Crystal & Symmetry & Functional & Imaginary part of the dielectric constant at a wavelength of 633 nm \\
\hline
YMgTi2Ge2 & P-3m1 & ML-r2SCAN meta-GGA & 18.6 \\
Mg3Pt3Ga8 & Immm & ML-r2SCAN meta-GGA & 28.0 \\
TaNiCuPd & Pmmm & ML-r2SCAN meta-GGA & 30.0 \\
Y2Hf8Sc3Ti12Ir25 & P1 & ML-r2SCAN meta-GGA & 22.9 \\
Y2Fe3Si6 & P-3m1 & ML-r2SCAN meta-GGA & 17.7 \\
BaRhOSe2 & I-4m2 & ML-r2SCAN meta-GGA & 7.0 \\
Ti3TaMn & C2/m & ML-r2SCAN meta-GGA & 28.5 \\
CeZn2 & Imma & ML-r2SCAN meta-GGA & 20.6 \\
BaPtGe4 & C2/m & ML-r2SCAN meta-GGA & 24.2 \\
Sc4Ga3 & P6/mmm & ML-r2SCAN meta-GGA & 18.0 \\
PdMg3Ga2 & C2/m & ML-r2SCAN meta-GGA & 23.3 \\
Sr2Mg2NbAl4Si6 & P63/mmc & ML-r2SCAN meta-GGA & 17.4 \\
AgAuSn2Se4 & Fmm2 & ML-r²SCAN+rVV10 & 5.9 \\
MgAu4W2 & P63/mmc & ML-r2SCAN meta-GGA & 22.0 \\
CeNiSi3 & I4/m & ML-r2SCAN meta-GGA & 23.9 \\
InAlSn2As4 & I-42m & ML-r²SCAN+rVV10 & 4.4 \\